Machine-learning estimates, not calculations

estimated r2SCAN+rVV10 predicts that a NaCl-type HoN(100)/rhombohedral BaGeF6(11-20) stack has an ideal work of separation (W_sep) of 0.8 J/m².
estimated r2SCAN+rVV10 predicts that a tetragonal WSi2(001)/tetragonal Mo5Si3(100) stack has an ideal work of separation (W_sep) of 4.33 J/m².
estimated r2SCAN+rVV10 predicts that Fd-3m LuIr2(111) on P-4m2 CdZnTe2(001) [zincblende (100)] (remark: this method failed a lab check: work of separation) has an ideal work of separation (W_sep) of 1.94 J/m².
estimated r2SCAN+rVV10 gives a hexagonal YGa2(11-20)/α-MoGe2(100) stack an ideal work of separation (W_sep) of 2.47 J/m².
estimated r2SCAN+rVV10 predicts that a NaCl-type ErAs(100)/ferroelectric orthorhombic ZrO2(100) stack (remark: this method failed a lab check: work of separation) has an ideal work of separation (W_sep) of 1.09 J/m².
estimated r2SCAN+rVV10 gives a bcc Mo(100)/tetragonal AcOCl(001) stack (remark: this method failed a lab check: work of separation) an ideal work of separation (W_sep) of 0.89 J/m².
estimated r2SCAN+rVV10 predicts that a rhombohedral InF3(10-14)/GaSe(0001) (P63/mmc) stack has an ideal work of separation (W_sep) of 0.35 J/m².
estimated r2SCAN+rVV10 gives a rhombohedral B13C2(0001)/cubic LaSn3(111) stack an ideal work of separation (W_sep) of 2.11 J/m².
estimated r2SCAN+rVV10 predicts that a cubic YN(100)/trirutile ZnSb2O6(100) stack has an ideal work of separation (W_sep) of 1.68 J/m².
estimated r2SCAN+rVV10 gives the interface between Pt3Sn(111) and TeO2(101) (remark: this method failed a lab check: a work of adhesion's change between two substrates) a separation work of 0.83 J/m².
estimated r2SCAN+rVV10 predicts that the interface between CoAl(110) and TaB(101) (remark: this method has passed no lab check, and failed one on pairs that react) has a separation work of 3.86 J/m².
estimated r2SCAN+rVV10 predicts that the interface between Bi(0001) and zinc blende-type SiC(110) (remark: this method failed its lab check) has a separation work of 1.21 J/m².
estimated r2SCAN+rVV10 gives P6/mmm ScB2(11-20) on Fd-3m Si(100) (remark: this method failed a lab check: work of separation) an ideal work of separation (W_sep) of 2.91 J/m².
estimated r2SCAN+rVV10 gives I4/mcm Ta2Ni(110) on P63/mmc Pr(0001) an ideal work of separation (W_sep) of 3.32 J/m².
estimated r2SCAN+rVV10 predicts that a tetragonal TiAl3(001)/orthorhombic GeSe(001) stack (remark: this method failed a lab check: work of separation) has an ideal work of separation (W_sep) of 1.6 J/m².
estimated r2SCAN+rVV10 predicts that an orthorhombic IrSi(010)/hexagonal Tm(0001) stack has an ideal work of separation (W_sep) of 4.15 J/m².
estimated r2SCAN+rVV10 predicts that P63/mmc Os(10-10) on R-3m Sb2Te3(0001) (remark: this method failed a lab check: work of separation) has an ideal work of separation (W_sep) of 1.81 J/m².
estimated r2SCAN+rVV10 predicts that a tetragonal TiAl3(101)/trigonal BaSb2O6(11-20) stack (remark: this method failed a lab check: work of separation) has an ideal work of separation (W_sep) of 3.33 J/m².
estimated r2SCAN+rVV10 gives a cubic MgSe2(100)/orthorhombic SrZnO2(101) stack an ideal work of separation (W_sep) of 0.53 J/m².
estimated r2SCAN+rVV10 gives Pm-3m CoAl(110) on Pbam Ru5Si3(100) an ideal work of separation (W_sep) of 4.16 J/m².
estimated r2SCAN+rVV10 predicts that a tetragonal Hf3Te2(001)/hexagonal Tc(10-10) stack has an ideal work of separation (W_sep) of 1.58 J/m².
estimated r2SCAN+rVV10 gives a bcc V(110)/tetragonal CrO2(100) stack an ideal work of separation (W_sep) of 4.85 J/m².
estimated r2SCAN+rVV10 gives a hexagonal WC(11-20)/fcc Rh(110) stack an ideal work of separation (W_sep) of 4.81 J/m².
estimated r2SCAN+rVV10 predicts that a fcc Au(100)/stannite Cu2CdSnTe4(001) stack (remark: this method failed a lab check: work of separation) has an ideal work of separation (W_sep) of 1.11 J/m².